Estimated by a model fitted to DFT

orthorhombic Na2PtO2(001) with a cubic CuBr(110) overlayer / ML-predicted r2SCAN+rVV10 / work of separation: 0.4 J/m²
cubic KMgF3(100) with a cubic IrP3(100) overlayer / ML-predicted r2SCAN+rVV10 / work of separation: 0.29 J/m²
CrSi2-type TaGe2(10-10) with a hexagonal Nb3S4(10-10) overlayer / ML-predicted r2SCAN+rVV10 / work of separation: 2.34 J/m²
film of Sn(100) on YB2(10−11) / ML-predicted r2SCAN+rVV10 (remark: this method has passed no lab check, and failed one on pairs that react) / work of separation: 1.93 J/m²